Estimates, from a fitted model

Columns: ML-estimated band gap [eV]; ML-estimated thermal conductivity κ [W m⁻¹ K⁻¹]; ML-estimated high-frequency dielectric constant; ML-estimated Debye temperature θ_D [K]
Ca0.99Sn0.01Se | 4.07 8 5.0 320
MgGeBr (Cmcm, No. 63) | 2.04 3.1 6.2 240
Ag2ZnO2 | 1.76 1.7 6.2 220
Sr0.1Fe0.9S | 0.51 2.2 10 310
InEu3Sb3 | 0.35 1.1 14 180
HgAgInTe3 (Cm, No. 8) | 0.63 0.68 10 140
RbNb3S2Br12 | 1.93 0.71 4.7 130
BN0.9S0.1 | 5.19 39 3.8 920
Cs2SnI5.5Cl0.5 | 1.28 0.37 4.5 100
Cu4Dy4Na2Se9 | 1.61 1.1 7.3 220
KInI4O12 | 4.17 1.1 3.8 220
CsZr1.19W0.81O6 | 3.58 1.7 3.8 340
CdTe0.97Se0.03 (F-43m, No. 216) | 1.47 3.5 7.2 160
Pt6Cu25S27 | 0.81 2.1 11 280
BaCs4Br6 | 6.56 0.50 2.8 130
Gd2.97Pr0.03Mg0.5SiS7 | 2.82 1.1 6.3 290